Learned estimates of DFT results for possibly hypothetical materials (not first-principles results)

crystal; space group; method; ionisation energy [eV]
orthorhombic LaBSe3(110) slab; Pna2_1, no. 33; ML-r2SCAN+rVV10; 5.57